Machine-learning estimates, not calculations

ML-r2SCAN run on θ-aluminium oxide, diffusion of interstitial W, +1 charge state finished: migration barrier = 0.8 eV
ML-predicted r2SCAN run on polar orthorhombic hafnium dioxide, diffusion of interstitial Mn, +4 charge state finished: migration barrier = 2.83 eV
estimated r2SCAN run on C in Fd-3m, Br migration by the interstitial mechanism, diamond-cubic, charge +3 finished: migration barrier = 5.1 eV
ML-estimated HSE06 run on CdTe in F-43m, Nb migration by the interstitial mechanism, zinc-blende, charge +5 finished: migration barrier = 1.6 eV
estimated r2SCAN run on BAs in F-43m, Be migration by the interstitial mechanism, zinc-blende, charge 0 finished: migration barrier = 1.47 eV
ML-estimated r2SCAN run on YF3 in Pnma, Au migration by the interstitial mechanism, orthorhombic, charge -1 finished: migration barrier = 0.92 eV
ML-r2SCAN run on 3C-carborundum, diffusion of interstitial Hf, +2 charge state finished: migration barrier = 1.96 eV
ML-r2SCAN run on ZrSiO4 in I41/amd, S migration by the vacancy mechanism, zircon-type, on O's site, paired with a vacancy of O, charge +2 finished: migration barrier = 2.32 eV
ML-estimated r2SCAN run on wurtzite beryllia, diffusion of interstitial Zr, +2 charge state finished: migration barrier = 1.69 eV
ML-estimated r2SCAN run on zinc blende ZnS, diffusion of interstitial Br, -1 charge state finished: migration barrier = 0.73 eV
surrogate r2SCAN run on bulk 2H-molybdenum(IV) sulfide, diffusion of interstitial Br, +3 charge state finished: migration barrier = 1.54 eV
ML-predicted HSE06 run on tetragonal zirconium oxide, diffusion of interstitial Ni, +1 charge state finished: migration barrier = 1.6 eV
ML-estimated r2SCAN run on ordered ferroelectric hafnium zirconate, diffusion of interstitial Cu, +1 charge state finished: migration barrier = 1.17 eV
ML-r2SCAN run on zinc blende aluminium arsenide, vacancy-assisted diffusion of substitutional S on As sites, -1 charge state finished: migration barrier = 2.65 eV
ML-predicted r2SCAN run on bixbyite indium sesquioxide, diffusion of interstitial N, -3 charge state finished: migration barrier = 2.02 eV
ML-estimated HSE06 run on SnO in P4/nmm, Ge migration by the interstitial mechanism, tetragonal, charge -2 finished: migration barrier = 1 eV